Estimated by a model fitted to DFT

surrogate r²SCAN+rVV10 predicts that ThN (100)/VH2 (111) has a work of interfacial separation of 2 J/m^2.
surrogate r²SCAN+rVV10 gives WC (10-10)/Ba2PCl (10-14) (remark: this method failed a lab check: work of separation) a work of interfacial separation of 1.5 J/m^2.
surrogate r²SCAN+rVV10 gives LiI (100)/PbSe (100) a work of interfacial separation of 0.5 J/m^2.
surrogate r²SCAN+rVV10 predicts that Bi2SiO5 (110)/InF3 (10-14) has a work of interfacial separation of 1.8 J/m^2.
surrogate r²SCAN+rVV10 gives TiC (001) with a TiAl (101) overlayer (remark: this method has passed no lab check, and failed one on pairs that react) a work of separation (WoS) of 2.9 J/m^2.
surrogate r²SCAN+rVV10 gives Rh(001) on B-ended TaB2(0001) (aluminium diboride structure) (remark: this method has passed no lab check, and failed one on pairs that react) a work of separation (WoS) of 4.9 J/m^2.
surrogate r²SCAN+rVV10 gives Fm-3m Cu(111) on Im-3m Ra(110) a work of interfacial separation of 1.8 J/m^2.
surrogate r²SCAN+rVV10 gives Cu2SnTe3 (101)/Sb (0001) a work of interfacial separation of 0.5 J/m^2.
surrogate r²SCAN+rVV10 gives Cu (111)/HfSiS (001) a work of interfacial separation of 1.1 J/m^2.
surrogate r²SCAN+rVV10 gives TaC (110) with a Cu3Au (111) overlayer (remark: this method has passed no lab check, and failed one on pairs that react) a work of separation (WoS) of 3.6 J/m^2.
surrogate r²SCAN+rVV10 gives Pm-3m Fe4N(100) on Fm-3m KH(110) (remark: this method failed a lab check: work of separation) a work of interfacial separation of 1.1 J/m^2.
surrogate r²SCAN+rVV10 predicts that RhSi (110)/TiRu (100) has a work of interfacial separation of 4.1 J/m^2.
surrogate r²SCAN+rVV10 gives Mo3Ge (100)/MoP2 (010) a work of interfacial separation of 3.1 J/m^2.
surrogate r²SCAN+rVV10 predicts that Cu3Al (021)/Ni2B (110) has a work of interfacial separation of 3.8 J/m^2.
surrogate r²SCAN+rVV10 gives Fm-3m ScSe(100) on Fm-3m Ca(111) a work of interfacial separation of 1 J/m^2.
surrogate r²SCAN+rVV10 gives HfSiS (001)/CuAl (11-2) a work of interfacial separation of 0.8 J/m^2.
surrogate r²SCAN+rVV10 gives Mo(110) on C-ended Ti3AlC(111) (antiperovskite structure) (remark: this method has passed no lab check, and failed one on pairs that react) a work of separation (WoS) of 5.4 J/m^2.
surrogate r²SCAN+rVV10 gives CaCN2 (01-12)/Si (110) a work of interfacial separation of 1.2 J/m^2.
surrogate r²SCAN+rVV10 gives R-3m PtCoO2(0001) on I4/m Zr5Te4(110) a work of interfacial separation of 3.5 J/m^2.
surrogate r²SCAN+rVV10 gives Pb (111)/LiO (10-10) (remark: this method failed a lab check: work of separation) a work of interfacial separation of 0.4 J/m^2.
surrogate r²SCAN+rVV10 predicts that MgPd (111)/AuZn (111) has a work of interfacial separation of 3.3 J/m^2.
surrogate r²SCAN+rVV10 predicts that V5Si3 (100)/KLuS2 (0001) (remark: this method failed a lab check: work of separation) has a work of interfacial separation of 0.5 J/m^2.
surrogate r²SCAN+rVV10 predicts that NbO (110) with a Ta (110) overlayer (remark: this method has passed no lab check, and failed one on pairs that react) has a work of separation (WoS) of 3.9 J/m^2.
surrogate r²SCAN+rVV10 gives Pm-3n Mo3Si(111) on P-3m1 PtTe2(0001) a work of interfacial separation of 2.4 J/m^2.
surrogate r²SCAN+rVV10 predicts that Pm-3m TbZn(110) on P-62m TaN(11-20) has a work of interfacial separation of 2.9 J/m^2.
surrogate r²SCAN+rVV10 gives WC (10-10)/In4Se3 (010) (remark: this method failed a lab check: work of separation) a work of interfacial separation of 0.7 J/m^2.
surrogate r²SCAN+rVV10 gives I-42d AgAlTe2(110) on R-3c GaF3(10-14) a work of interfacial separation of 0.9 J/m^2.
surrogate r²SCAN+rVV10 predicts that Pm-3m PdCu3(110) on Pm-3m TiRu(110) has a work of interfacial separation of 3.9 J/m^2.
surrogate r²SCAN+rVV10 gives hexagonal Co (10-10)/Mg (0001) a work of interfacial separation of 2.8 J/m^2.
surrogate r²SCAN+rVV10 gives BaMoO4 (001)/LiF (100) a work of interfacial separation of 0.5 J/m^2.
surrogate r²SCAN+rVV10 predicts that Cmcm Zr3AlN(021) on P6/mmm SrPd5(10-10) has a work of interfacial separation of 4.8 J/m^2.
surrogate r²SCAN+rVV10 predicts that NbP (001)/CuScO2 (10-10) (remark: this method failed a lab check: work of separation) has a work of interfacial separation of 2.4 J/m^2.